Calculated results with some random noise added

Formula & Space group & Case & Functional & Remark & Result \\
\hline
B1 MgO & - & interstitial H beside N substituting for O & approximate HSE06 & - & complex binding energy for total charge +1 1.18 eV \\
wurtzite AlN & - & beryllium substituting for aluminum & approximate HSE06 & - & transition level above valence band (0/-1) 0.6 eV \\
4H-SiC & - & nearest-neighbor pair of an O atom at an interstitial site and a B atom occupying a C site & approximate HSE06 & - & distance of the +1/-1 level below the conduction band 1.72 eV \\
rhombohedral LaAlO3 & - & substitutional N on the O sublattice paired with N replacing an O atom & approximate HSE06 & - & +2/+1 ionization level above the VBM 1.74 eV \\
β-Ga2O3 & C2/m & C at a site normally held by O adjacent to Al at a site normally held by Ga & approximate HSE06 & - & reaction energy gain for Al_Ga(0) + C_O(-2) → Al_Ga–C_O(-2) -0.45 eV \\
h-BN & P63/mmc & B at a N site paired with substitutional N on the B sublattice & approximate HSE06 & - & binding energy (positive if they attract) (B_N(0) + N_B(+1) → B_N–N_B(+1)) 5.58 eV \\
zinc-blende InP & F-43m & Cd on In's site next to O on P's site & approximate HSE06 & - & equilibrium binding energy at the conduction band's bottom 0.77 eV \\
TiSi2 & - & vacancy-assisted P on Si sites (with V_Si), C54 & approximate r2SCAN & - & kinetic barrier to long-range diffusion (along [1 0 0]) 1.03 eV \\
θ-Al2O3 & C2/m & single H interstitial with F substituting for O as its nearest neighbour & approximate HSE06 & - & binding energy when E_F lies at the valence band's top -0.15 eV \\
baddeleyite-type HfO2 & - & F at an O site paired with a N atom at an interstitial site & approximate HSE06 & F_O–N_i can rearrange into a lower defect; N_i can rearrange into a lower defect & binding energy (attraction positive) for F_O(+1) + N_i(+1) → F_O–N_i(+2) -0.54 eV \\
monoclinic ZrO2 & P21/c & nearest-neighbor pair of substitutional fluorine on the oxygen sublattice and substitutional calcium on the zirconium sublattice & approximate HSE06 & - & binding energy (positive if they attract) (Ca_Zr(-2) + F_O(+1) → Ca_Zr–F_O(-1)) 0.83 eV \\
wurtzite GaN & - & B on Ga's site next to Li on Ga's site & approximate HSE06 & - & binding energy, neutral complex from neutral partners 0.17 eV \\
alpha-quartz GeO2 & - & 1NN complex of a single O vacancy with Al substituting for Ge & approximate HSE06 & a lower state of Al_Ge–v_O(+2) may be missing & binding energy when E_F lies at the host's own trapped hole's level 0.37 eV \\
Y2O3 & Ia-3 & migration of interstitial palladium, bixbyite, charge 0 & approximate r2SCAN & - & activation energy for migration (in all three dimensions) 0.69 eV \\
zinc-blende GaAs & - & nearest-neighbour configuration of an empty As lattice site and B occupying one Ga site & approximate HSE06 & B_Ga–v_As can rearrange into a lower defect; v_As can rearrange into a lower defect & binding energy for all-neutral constituents -0.2 eV \\
silicon & - & C_Si-N_Si pair & approximate HSE06 & - & ε(0/-1) above the valence band maximum 0.46 eV \\
beta-Si3N4 & P63/m & Mg_Si-Ti_Si complex & approximate HSE06 & - & ε(0/-1) above the valence band maximum 1.24 eV \\
ZnO & P63mc & He interstitial [0], wurtzite & approximate r2SCAN & - & migration barrier (along [0 0 1]) 0.5 eV \\
α-quartz SiO2 & - & carbon at an oxygen site paired with a fluorine atom at an interstitial site & approximate HSE06 & C_O–F_i can rearrange into a lower defect; F_i can rearrange into a lower defect & binding energy, neutral complex from neutral partners 4.5 eV \\
zinc-blende SiGe & - & As_Si substitutional defect with a single H interstitial as its nearest neighbour, an ordered alloy & approximate HSE06 & As_Si–H_i(0) can rearrange into a lower defect; As_Si–H_i can rearrange into a lower defect & +2/0 level relative to the VBM 0.02 eV \\
bulk 2H-MoS2 & - & Zn interstitial with charge 0 & approximate r2SCAN & - & migration enthalpy (within the (0 0 1) plane) 0.39 eV \\
zinc-blende AlAs & - & S on As moving with a neighbouring V_As carrying total charge -2 & approximate HSE06 & - & migration energy (in all three dimensions) 2.77 eV \\
crystalline InGaZnO4, with Ga and Zn ordered in rows & - & Al_Ga-F_i complex & approximate HSE06 & Al_Ga–F_i can rearrange into a lower defect; F_i can rearrange into a lower defect & complex binding energy, Al_Ga(0) + F_i(-1) → Al_Ga–F_i(-1) 0.31 eV \\
hafnon, HfSiO4 & - & Al_Si-Si_Hf pair & approximate HSE06 & Al_Si–Si_Hf can rearrange into a lower defect & fixed-charge binding energy (q = -1) 0.31 eV \\